Compound  Space group  Functional  low-frequency dielectric constant
LiAgS  #166  ML-r²SCAN  15
NaTa₇TiO₂₀  #15  ML-r²SCAN  48